Within ML-DFT-r2SCAN, an isolated V impurity in Y (space group #225) is found to have a heat of solution from its element of 0.93 eV. Pr2TlIn2 (space group I4/mmm) was studied in ML-r2SCAN+rVV10 (remark: 4f levels left out), where its predicted band gap equals 0.00 eV. the InRu2Si2 (1 0 3) surface (space group #139) was studied in ML-DFT-r2SCAN, where its work function equals 4.64 eV. Within ML-r2SCAN+rVV10, Sn(100) on top of LiCl(001) (rock salt type) (remark: this method failed a lab check) is found to have a work of separation of 0.25 J/m². Within ML-r2SCAN+rVV10, non-crystalline aluminum hafnium strontium oxide (Al0.67Hf0.2Sr0.13O1.535) (remark: a learned potential made the glass) is found to have a Young's modulus of 126 GPa. MnAu6Zn (space group #8) was studied in ML-DFT-r2SCAN, where its predicted band gap equals 0.00 eV. Within ML-DFT-r2SCAN, Y3Mg3Zn3Ag3Rh2Au4 (space group #216) is found to have a formation energy of -0.52 eV/atom. the Zr2GeO6 (1 0 0) surface (space group #60) (from the bulk band edges) was studied in ML-DFT-r2SCAN, where its ionization energy equals 7.82 eV. Within ML-HSE06+SOC, Hg3SeS2 (space group #9) is found to have a hole mass of 0.70 m_e. Within ML-r2SCAN with HSE06 band edges, a substitutional Ru impurity at the vanadium site in Ba2BiVO6 (space group #148) (in the growth that favours it most) (remark: further charges may be stable) is found to have a formation energy with Fermi level in mid gap of 0.09 eV. Within ML-DFT-HSE06, the (001) surface of Cs2CrO4 (space group Pnma) (from the bulk band edges) is found to have an ionization energy of 6.37 eV. Within ML-DFT-r2SCAN, NdBiAu6F24 (space group #167) is found to have a shear modulus of 12.1 GPa. Within ML-DFT-r2SCAN, the Ca5Sb3/Si(100) interface is found to have an interface energy of 0.48 J/m². Within an ML model of the study of adsorption in HSE06+D4 (starting from r2SCAN's structures), the Ce5Y5Mg2S8 (0 1 0) surface (space group #11) is found to have an adsorption energy of OH by HSE06+D4 of -2.32 eV. Within ML-DFT (LDA), Ni5AlP (space group #123) is found to have a shear modulus of 105 GPa.